Estimated by a model fitted to DFT

[ML-predicted HSE06] monoclinic zirconium oxide, In dopant on a Zr site neighboring interstitial Be: binding energy E_b (energy cost of separating the pair) for (In(Zr)–Beᵢ)¹⁺ from In(Zr)¹⁻ + Beᵢ²⁺ = 0.76 eV
[surrogate HSE06] B3 aluminium arsenide, La dopant on an Al site neighboring a Si dopant on an Al site: binding energy E_b (energy cost of separating the pair) for (La(Al)–Si(Al))¹⁺ from La(Al)⁰ + Si(Al)¹⁺ = 0.14 eV